ML-r²SCAN+rVV10 with HSE06 band edges predicts that tetragonal Si3Ge(112) [diamond structure (110)] contacted by cubic TiW(110) [bcc (110)] (remark: this method failed a lab check) has an n-SBH of 0.33 eV.
ML-r²SCAN+rVV10 with HSE06 band edges gives trigonal Te(10-10) contacted by tetragonal Ta2B(211), coincidence cell 2 (remark: this method failed a lab check) an n-SBH of 0.34 eV.